Output of a DFT surrogate for known or invented materials.

| Crystal | Functional | Remark | Mean bond length [Å] |
|---|---|---|---|
| a-Zn-Ga-In-O (cation ratio Zn:Ga:In = 42:35:23) | ML-r2SCAN+rVV10 | a learned potential made the glass | 2.00 |
| a-GeTaLaPbOx (Ge:Ta:La:Pb = 55:21:14:10) | ML-r2SCAN+rVV10 | a learned potential made the glass | 2.05 |
| amorphous Ge26S72Te2 | ML-r2SCAN+rVV10 | a learned potential made the glass | 2.22 |
| a-Ge0.378B0.467N0.156:H (10 at.% H, mass density 2.179 g cm⁻³) | ML-r2SCAN+rVV10 | a learned potential made the glass | 1.97 |
| amorphous indium tin aluminum oxide (Sn/(In+Sn+Al) = 0.13, Al/(In+Sn+Al) = 0.05) | ML-r2SCAN+rVV10 | a learned potential made the glass | 2.13 |
| a-HfAlOx (Hf:Al = 74:26) | ML-r2SCAN+rVV10 | a learned potential made the glass | 2.05 |
| a-P–O (96 at.% P and 4 at.% O, mass density 2.232 g cm⁻³) | ML-r2SCAN+rVV10 | a learned potential made the glass | 2.27 |
| amorphous Zr92Al8 | ML-r²SCAN | a learned potential made the glass | 3.19 |
| amorphous Si55Ge24Zr21 oxide | ML-r2SCAN+rVV10 | a learned potential made the glass | 1.76 |
| amorphous Bi89Mg11 oxynitride with 6% N | ML-r2SCAN+rVV10 | a learned potential made the glass | 2.25 |
| a-ZnSiInMgOx (Zn:Si:In:Mg = 32:28:24:16) | ML-r2SCAN+rVV10 | a learned potential made the glass | 1.96 |
| a-Ga-Al-O-N (cation ratio Ga:Al = 73:27, N/(N+O) = 0.39) | ML-r2SCAN+rVV10 | a learned potential made the glass | 1.92 |
| amorphous germanium hafnium oxide (Ge0.91Hf0.09O2) | ML-r2SCAN+rVV10 | a learned potential made the glass | 1.79 |
| a-LaHfSiOx (La:Hf:Si = 44:41:15) | ML-r2SCAN+rVV10 | a learned potential made the glass | 2.26 |
| a-PbKZnOx (Pb:K:Zn = 75:17:8) | ML-r2SCAN+rVV10 | a learned potential made the glass | 2.36 |
| a-Ta–Si (26 at.% Ta and 74 at.% Si, mass density 2.607 g cm⁻³) | ML-r2SCAN+rVV10 | a learned potential made the glass | 2.29 |
| amorphous Ta72Ba15Ti13 oxide | ML-r2SCAN+rVV10 | a learned potential made the glass | 2.14 |
| Fe–Ga–B metallic glass (77 at.% Fe, 9 at.% Ga and 14 at.% B) | ML-r²SCAN | a learned potential made the glass | 2.52 |
| a-SiBCN (atomic ratio Si:B:C:N = 50:17:20:13, mass density 2.307 g cm⁻³) | ML-r2SCAN+rVV10 | a learned potential made the glass | 1.96 |
| a-LaSiTaOx (La:Si:Ta = 53:32:15) | ML-r2SCAN+rVV10 | a learned potential made the glass | 2.25 |
| a-Ge–Sb–Te–S (11 at.% Ge, 22 at.% Sb, 43 at.% Te and 24 at.% S) | ML-r2SCAN+rVV10 | a learned potential made the glass | 2.64 |
| a-Zr-Y-O-N (cation ratio Zr:Y = 84:16, N/(N+O) = 0.27) | ML-r2SCAN+rVV10 | a learned potential made the glass | 2.18 |
| a-LaZrAlOx (La:Zr:Al = 41:34:25) | ML-r2SCAN+rVV10 | a learned potential made the glass | 2.25 |
| amorphous Y58Hf24Ge12Sn6 oxide | ML-r2SCAN+rVV10 | a learned potential made the glass | 2.20 |
| W–Co–Cr–Mo metallic glass (80 at.% W, 10 at.% Co, 5 at.% Cr and 5 at.% Mo) | ML-r²SCAN | a learned potential made the glass | 2.84 |
| a-Ni–Te–Se (8 at.% Ni, 40 at.% Te and 52 at.% Se) | ML-r2SCAN+rVV10 | a learned potential made the glass | 2.56 |
| a-TiNbAlOx (Ti:Nb:Al = 59:28:13) | ML-r2SCAN+rVV10 | a learned potential made the glass | 1.93 |
| a-Ge–Sb–S (72 at.% Ge, 26 at.% Sb and 2 at.% S) | ML-r2SCAN+rVV10 | a learned potential made the glass | 2.58 |
| amorphous aluminum zinc phosphorus oxide (Zn/(Al+Zn+P) = 0.12, P/(Al+Zn+P) = 0.09) | ML-r2SCAN+rVV10 | a learned potential made the glass | 1.80 |
| a-HfTaMgOx (Hf:Ta:Mg = 71:16:13) | ML-r2SCAN+rVV10 | a learned potential made the glass | 2.08 |
| a-InSiWOx (In:Si:W = 62:29:9) | ML-r2SCAN+rVV10 | a learned potential made the glass | 2.00 |
| amorphous Co55Y24Si21 oxide | ML-r2SCAN+rVV10 | a learned potential made the glass | 2.04 |